Estimated by a model fitted to DFT

At the ML-estimated r²SCAN+rVV10 level, P63/mmc Ti2AlC(0001) on P4/mmm CuAu(110) shows a work of separation of 4.4 J m-2. At the ML-estimated r²SCAN+rVV10 level, Fm-3m Ag(100) on top of Pnma Sr2Sn(101) (remark: this method failed a lab check: work of separation) shows a work of separation of 1.5 J m-2. According to ML-estimated r²SCAN+rVV10, Pnma Ru4Si3(001) on top of I-42d CaGeN2(001) (remark: this method failed a lab check: work of separation) has a work of separation of 2.6 J m-2. According to ML-estimated r²SCAN+rVV10, P6_3/mmc Cr2AlC(0001) on top of R-3m NaInSe2(10-11) (remark: this method failed a lab check: work of separation) has a work of separation of 2.3 J m-2. According to ML-estimated r²SCAN+rVV10, F-43m ZnTe(100) on top of F-43m SiC(100) has a work of separation of 2.7 J m-2. At the ML-estimated r²SCAN+rVV10 level, R-3m RbTmS2(10-11) on top of P4_2/mnm CoF2(100) shows a work of separation of 0.7 J m-2. At the ML-estimated r²SCAN+rVV10 level, C2/c Ta2O5(100) on top of P6_3/mmc K3P(10-10) shows a work of separation of 0.8 J m-2. According to ML-estimated r²SCAN+rVV10, Cmcm NiB(110) on P63/mmc WSe2(0001) (remark: this method failed a lab check: work of separation) has a work of separation of 0.9 J m-2. At the ML-estimated r²SCAN+rVV10 level, P6_3/mcm Hf5Si3(10-10) on top of Im-3m K(100) shows a work of separation of 0.9 J m-2. According to ML-estimated r²SCAN+rVV10, P-6m2 MoP(10-10) on Fm-3m Al(100) has a work of separation of 2.1 J m-2. According to ML-estimated r²SCAN+rVV10, Pn-3m SiC2N4(111) on top of R-3m B6O(0001) has a work of separation of 1.7 J m-2. According to ML-estimated r²SCAN+rVV10, I4/mmm TaNi2(001) on top of F-43m CdTe(111)A (remark: this method failed a lab check: work of separation) has a work of separation of 1.8 J m-2. According to ML-estimated r²SCAN+rVV10, Pm-3n V3Sb(111) on top of R-3m NaYS2(0001) (remark: this method failed a lab check: work of separation) has a work of separation of 1.2 J m-2. According to ML-estimated r²SCAN+rVV10, P-3m1 Ta2C(01-11) on top of Pmmn Ag3Sn(100) has a work of separation of 2.3 J m-2. According to ML-estimated r²SCAN+rVV10, Pm-3n Nb3Sn(110) on top of Cmc2_1 Bi2SiO5(100) (remark: this method failed a lab check: work of separation) has a work of separation of 3.8 J m-2. According to ML-estimated r²SCAN+rVV10, V(110) on top of NbN(001) (remark: this method has passed no lab check, and failed one on pairs that react) has a work of separation of 3.7 J m-2. According to ML-estimated r²SCAN+rVV10, P63/mmc AuSn(10-11) on Pnnm Pd2B(110) has a work of separation of 2.3 J m-2. According to ML-estimated r²SCAN+rVV10, Be(0001) on ReB2(10−10) (rhenium diboride structure) (remark: this method has passed no lab check, and failed one on pairs that react) has a work of separation of 4.4 J m-2. According to ML-estimated r²SCAN+rVV10, Fm-3m ThGe(100) on top of I4_1/amd HfSiO4(110) (remark: this method failed a lab check: work of separation) has a work of separation of 0.9 J m-2. According to ML-estimated r²SCAN+rVV10, Ti(0001) on top of B-terminated AlB2(0001) (remark: this method has passed no lab check, and failed one on pairs that react) has a work of separation of 6.4 J m-2. According to ML-estimated r²SCAN+rVV10, P6_3/mmc Ru(10-11) on top of Fm-3m Mg2Sn(111) (remark: this method failed a lab check: work of separation) has a work of separation of 2.4 J m-2. According to ML-estimated r²SCAN+rVV10, Pm-3m TiTc(110) on top of I4_1/amd HfSiO4(100) (remark: this method failed a lab check: work of separation) has a work of separation of 1.4 J m-2. According to ML-estimated r²SCAN+rVV10, I4/mcm Hf2Ge(112) on top of R-3m B6As(01-12) (remark: this method failed a lab check: work of separation) has a work of separation of 3.6 J m-2. According to ML-estimated r²SCAN+rVV10, P-3m1 Sm2O2S(0001) on top of Cmcm BaZnOS(110) has a work of separation of 1.1 J m-2.